- triclinic C5H15NO6P2 [P-1]: ML-r2SCAN+rVV10 bulk modulus K 18 GPa
- orthorhombic Rb2CdBr4 [Pnma]: ML-r2SCAN+rVV10 bulk modulus K 14 GPa
- Ba2CaSeO6 [Fm-3m]: ML-r2SCAN bulk modulus K 124 GPa
- rhombohedral Ba9Ti2Ni3WN3 [R3m]: ML-r2SCAN+rVV10 bulk modulus K 21 GPa
- rhombohedral Ca3LaCo8Ni12 [R3m]: ML-r2SCAN bulk modulus K 129 GPa
- monoclinic KGa3Co2 [C2/m]: ML-r2SCAN bulk modulus K 42 GPa
- triclinic MgIn3SnP5 [P1]: ML-r2SCAN+rVV10 bulk modulus K 68 GPa
- Mg7Zn4Cu3Pd2 [Fd-3m]: ML-r2SCAN bulk modulus K 81 GPa
- hexagonal BaPdSb [P63/mmc]: ML-r2SCAN+rVV10 bulk modulus K 58 GPa
- rhombohedral Ta3Sb(AsO4)6 [R3]: ML-r2SCAN bulk modulus K 39 GPa
- cubic InIr3 [Pm-3m]: ML-r2SCAN bulk modulus K 275 GPa
- monoclinic Nb2Fe3Pt2 [C2/m]: ML-r2SCAN bulk modulus K 196 GPa
- tetragonal Sc2WRh9 [P4/mmm]: ML-r2SCAN bulk modulus K 235 GPa
- monoclinic NaMoSi2O6 [C2/c]: ML-r2SCAN+U bulk modulus K 111 GPa
- hexagonal La3Lu3Al3Zn4Ge5 [P-6m2]: ML-PBEsol bulk modulus K 82 GPa
- La3Pt2Al4 [C2/m]: ML-r2SCAN bulk modulus K 76 GPa
- monoclinic LaTm2Te2P3Se4 [Cm]: ML-r2SCAN bulk modulus K 36 GPa
- monoclinic ZnPt2AuO6 [P2/m]: ML-r2SCAN bulk modulus K 170 GPa
- Ag47RhS24 [Amm2]: ML-r2SCAN+rVV10 bulk modulus K 55 GPa
- Ti5Mn4 [P-3m1]: ML-r2SCAN bulk modulus K 83 GPa
- rhombohedral AuCu2Te4 [R-3m]: ML-r2SCAN+rVV10 bulk modulus K 59 GPa
- triclinic Zr15AsO32 [P1]: ML-r2SCAN bulk modulus K 189 GPa
- HfGe2 [P6422]: ML-r2SCAN bulk modulus K 126 GPa
- orthorhombic NaZnSnAs [P212121]: ML-r2SCAN bulk modulus K 43 GPa